Neural-network predictions for real and hypothetical materials (not first-principles results):

When nickel magnesium oxide (Ni2MgO3) [Pmmn] is calculated with ML-r2SCAN (remark: without LO-TO splitting), the maximum zone-center phonon frequency (no LO-TO splitting) is 555 1/cm.
When cesium dysprosium oxide (CsDyO2) [P63/mmc] is calculated with ML-r²SCAN+rVV10, the effective mass (holes) is 2.56 m_0.
We ran ML-evGW0 on Cd2Ge3O8 [P4332] and found that its predicted bandgap is 4.61 eV.
When a VPt contact to GaAs(110) is calculated with ML-r²SCAN with HSE06 band edges (remark: this method failed a lab check), the electron injection barrier is 0.61 eV.
We ran ML-r2SCAN on V(Al) (q = 0) in Ba-Ag-Ga-Al compound Ba2AgGa3Al4 [P-4m2] (μ_Al at the Al-rich limit) and found that its defect formation enthalpy ΔH_f is 0.93 eV.
We ran ML-r²SCAN with HSE06 band edges on Sc3RuC4 on InAs(001) (remark: this method failed a lab check) and found that its electron injection barrier is -0.61 eV.
We ran ML-r²SCAN+rVV10 with HSE06 band edges on LaCrO3(100) contacted by hexagonal NbN(10-10) (remark: this method failed a lab check) and found that its electron injection barrier is 2.14 eV.
When the La-Mg-Ru compound LaMgRu [Cmce] is calculated with ML-r2SCAN, the unscreened plasma frequency is 2.71 eV.
When BaCd(CN2)2 [I-42d] is calculated with ML-r2SCAN, the shear elastic modulus is 13.1 GPa.
When the (0001) surface plane of SrMnO3 (strontium manganese trioxide) [P-3m1] (from the bulk band edges) is calculated with ML-HSE06, the ionization potential (IP) is 5.44 eV.
We ran ML-r2SCAN on scandium iron germanide (ScFe4Ge6) [I-42m] and found that its unscreened plasma frequency is 0.90 eV.
When CaO(100) deposited on KI(100), fit 2 is calculated with ML-r²SCAN+rVV10 with HSE06 band edges, the valence-band edge of CaO above that of KI is 0.61 eV.
When melt-quenched amorphous Te0.66As0.24Si0.1 is calculated with ML-r²SCAN+rVV10 (remark: a learned potential made the glass), the Young's modulus is 18.8 GPa.
When lanthanum rhodium boride (La2Rh9B6) [P-31m] is calculated with ML-r2SCAN, the unscreened plasma frequency is 3.38 eV.
When amorphous La72Ni28 oxide is calculated with ML-r²SCAN+rVV10 (remark: a learned potential made the glass), the density is 6.19 g/cm3.
We ran ML-r²SCAN+rVV10 on TlF(100) on top of TiAl3(112) (remark: this method failed a lab check) and found that its W_sep is 0.52 J m⁻².
We ran ML-r²SCAN+rVV10 on HfS2 monolayer supported on Ru(0001) and found that its unrelaxed W_sep is 1.62 J m⁻².
We ran ML-r²SCAN+rVV10 with HSE06 band edges on CuAu(101) on Ca-ended CaZrO3(010) (orthorhombic perovskite structure) and found that its electron injection barrier is 2.45 eV.
When the (0001) surface plane of sodium lithium titanium oxide (NaLi5Ti2O7) [P-3m1] is calculated with ML-r2SCAN, the ionization potential (IP) is 2.96 eV.
We ran ML-r²SCAN+rVV10 on amorphous Ti54Al33Y13 oxide (remark: a learned potential made the glass) and found that its density is 3.93 g/cm3.
We ran ML-HSE06 on potassium lithium beryllium hydride (K3LiBe2H8) [P-3m1] and found that its predicted bandgap is 5.77 eV.
We ran ML-r2SCAN on Nb3Ni5SbO14 [Cmmm] and found that its shear elastic modulus is 79 GPa.
When CuPd(110) on a BeO(10−10) (wurtzite structure) substrate is calculated with ML-r²SCAN+rVV10 with HSE06 band edges, the electron injection barrier is 5.64 eV.
We ran ML-HSE06 on Br(Se) in WMoSe2S2 [P-6m2] (remark: further charges may be stable) and found that its (1+/0) thermodynamic transition level above the valence band edge is 1.11 eV.